Surrogate-model predictions

| formula | space group | case | method | result |
|---|---|---|---|---|
| zinc-blende SiGe | - | Ge vacancy directly beside O at a site normally held by Ge, an ordered alloy | ML-estimated HSE06 | binding energy of the -1 complex 1.7 eV |
| monoclinic ZrO2 | - | indium replacing a zirconium atom paired with a fluorine interstitial | surrogate HSE06 | equilibrium binding energy at the conduction band's bottom -0.02 eV |
| polar orthorhombic HfO2 | - | complex of substitutional Zr on the Hf site and Lu at a site normally held by Hf at nearest-neighbour separation | ML-HSE06 | binding energy at E_F = mid-gap 0 eV |
| litharge-type SnO | - | Mg on Sn's site next to Mg on Sn's site | ML-predicted HSE06 | binding energy, neutral complex from neutral partners 0.23 eV |
| rutile SnO2 | - | nearest-neighbor pair of Mg replacing a Sn atom and Ca at a Sn site | estimated HSE06 | pair binding energy (Ca_Sn(0) + Mg_Sn(0) → Ca_Sn–Mg_Sn(0)) 1.79 eV |
| β-Si3N4 | - | As replacing a Si atom paired with Ga at a Si site | surrogate HSE06 | association energy for As_Si(+1) + Ga_Si(0) → As_Si–Ga_Si(+1) 0.19 eV |
| wurtzite GaN | - | extra Cu atom between lattice sites and the K interstitial side by side | ML-predicted HSE06 | binding energy (positive if they attract) (Cu_i(+2) + K_i(+1) → Cu_i–K_i(+3)) -0.72 eV |
| alpha-quartz SiO$_2$ | P3$_2$21, #154 | complex of vanadium in an interstitial position and N incorporated on the O sublattice | surrogate HSE | binding energy (positive if they attract) (N_O(0) + vanadium_i(+1) → N_O–vanadium_i(+1)) 3.03 eV |
| cubic diamond (C) | - | defect pair of a substitutional boron impurity and a substitutional vanadium impurity | ML-HSE | binding energy for B_C^{1-} + vanadium_C^{1+} + h⁺ -> (B_C-vanadium_C)^{1+} (positive if bound) 1.79 eV |
| β-Ga2O3 | - | Li_Ga-Fe_i pair | ML-predicted HSE06 | charge-neutral pair binding energy 5.6 eV |
| α-Al2O3 | - | Zr_Al substitutional defect as a nearest neighbour of substitutional Cu on the Al site | ML-predicted HSE06 | binding energy of the complex formed via Cu_Al(-2) + Zr_Al(0) → Cu_Al–Zr_Al(-2) 0.5 eV |
| 4H-SiC | P63mc | Ba on the C sublattice and one Bi atom in place of a host C atom on neighbouring sites | ML-predicted HSE06 | fixed-charge binding energy for Ba_C(0) + Bi_C(+1) → Ba_C–Bi_C(+1) 1.1 eV |